Estimated by a model fitted to DFT

{"formula": "4H-SiC", "case": "complex of Au substituting for Si and a B atom occupying a Si site", "xc": "estimated HSE06", "remark": "shallow levels aren't counted", "transition level below conduction band (-2/-3) [eV]": 0.83}
{"formula": "monoclinic ZrO2", "case": "nearest-neighbor pair of a Be_Zr substitution and aluminum substituting for zirconium", "xc": "ML-HSE06", "remark": "shallow levels aren't counted", "CBM-referenced depth of ε(-1/-3) [eV]": 3.3}
{"formula": "zinc-blende SiGe", "sg": "F-43m", "case": "Na on Ge's site next to a vacancy of Ge, an ordered alloy", "xc": "ML-HSE06", "remark": "shallow levels aren't counted", "ε(-1/-2) measured down from the conduction band edge [eV]": 0.31}
{"formula": "monoclinic HfO2", "case": "1NN complex of one O atom in an interstitial position with B occupying one Hf site", "xc": "estimated HSE06", "remark": "shallow levels aren't counted", "energy of the 0/-1 transition below the conduction band bottom [eV]": 4.03}